A fitted model's guesses for known or invented materials (not calculations)

compound & space group & functional & static dielectric constant \\
\hline
Cs1 O3 Sb1 & I4/mmm & ML-r2SCAN & 9.9 \\
C13H14ClN3O2 & P2_1 & ML-r2SCAN and r2SCAN+rVV10 & 3.90 \\
Cl9 Mo1 Rb5 Se2 Tc1 Te2 & P1 & ML-r2SCAN and r2SCAN+rVV10 & 7.3 \\
Mg3 O14 Pt3 Rh1 Y2 & R3 & ML-r2SCAN, with HSE06's ε∞ & 14.5 \\
Cs1 In1 Te2 & I4/mcm & ML-r2SCAN+rVV10 & 9.3 \\
Li7 O6 Ta1 & R3 & ML-r2SCAN & 12.7 \\
Bi1 Ca3 Cr1 Nb2 O13 & R-3 & ML-r2SCAN & 31.5 \\
Ba2 Ca1 O3 & P-3m1 & ML-r2SCAN & 36.4 \\
Cd4 O3 S4 Sn1 Sr2 & Pmmm & ML-r2SCAN and r2SCAN+rVV10 & 26.8 \\
Br6 Ca1 Co2 & P-31m & ML-r2SCAN+U and HSE06 & 6.54 \\
Lu2 Na1 O8 Os1 Rb5 & Cc & ML-r2SCAN and HSE06 & 12.1 \\
B2 O5 Ti1 & I4_1md & ML-r2SCAN & 11.1 \\
Pb(OH)Br & C2/m & ML-r2SCAN and r2SCAN+rVV10 & 21.0 \\
B2 Cs1 O5 Tl1 Zn1 & P-1 & ML-r2SCAN and HSE06 & 8.2 \\
Pt2Ga2O7 & Fd-3m & ML-r2SCAN & 15.2 \\
O6 Pb2 Th1 Ti1 & P4mm & ML-r2SCAN & 68 \\
Cu2 S2 Si1 Te2 Zn1 & C2 & ML-r2SCANh & 10.1 \\
CaNiTe3RhO11 & R3 & ML-r2SCAN & 16.7 \\
F2 Na1 O6 P2 Rb3 & P-3m1 & ML-r2SCAN & 5.73 \\
K2 N2 Pt1 & Cmc2_1 & ML-r2SCAN & 10.3 \\
Ba4AsPBr2 & P2/m & ML-r2SCAN and r2SCAN+rVV10 & 14.3 \\
Fe1 O2 Sr1 & P3_121 & ML-r2SCAN & 13.5 \\
Ca1 Cu2 Ge2 O4 S4 Sn1 & I-42m & ML-r2SCAN & 11.8 \\
Al2 Na4 O6 Sr1 & R32 & ML-HSE06 & 9.2 \\
Ba1 O1 Te1 Zn1 & Cmcm & ML-r2SCAN & 17.1 \\
Na2CoSiO4 (sodium cobalt silicate) & Cmc2_1 & ML-r2SCAN+U, with HSE06's ε∞ & 5.87 \\
Cl5 Pu1 Rb1 & C2/c & ML-r2SCAN+U+rVV10 and HSE06 & 6.44 \\
Ag2 Be1 S4 Si1 & I-4 & ML-r2SCAN & 8.3 \\
Ca2Bi2O7 & Imma & ML-r2SCAN & 20.6 \\
Cd2MnTe3 & P3m1 & ML-r2SCAN and r2SCAN+rVV10 & 9.9 \\
Cu1 La1 S1 Se1 & C2/m & ML-r2SCAN & 16.5 \\
SrCaMn(PO4)2 & P-1 & ML-PBEsol+U & 9.7 \\